Machine-learning estimates for materials that may not exist (not first-principles results)

ML-r2SCAN0 gives Cs2 Ge2 O5 in Pccm (remark: without LO-TO splitting) a highest optical phonon frequency at Γ of 937 1/cm.